compound & space group & theory & refractive index extrapolated to infinite wavelength \\
\hline
F8 Fe2 Ni1 & C2/m & ML-r²SCAN+U+rVV10 shifted to the HSE06 gap & 1.61 \\
F10 Sr3 Tl4 & I4/mmm & ML-r²SCAN shifted to the HSE06 gap & 1.68 \\
Fe1 Mn1 O10 Ti4 & Amm2 & ML-r²SCAN+U shifted to the HSE06 gap & 2.31 \\
Mg1 P2 Zn2 & P4$_{2}$/nmc & ML-r²SCAN+rVV10 shifted to the HSE06 gap & 3.19 \\